Rough figures, taken from calculations and perturbed at random

approximate DFT-r2SCAN run on TiO2 in I41/amd, Pt migration by the interstitial mechanism, anatase, charge +2 finished: 3D migration barrier = 1.8 eV
approximate DFT-r2SCAN run on 3C-SiC, W interstitial migration, charge state +1, unpaired electrons: 1 finished: 3D migration barrier = 1.24 eV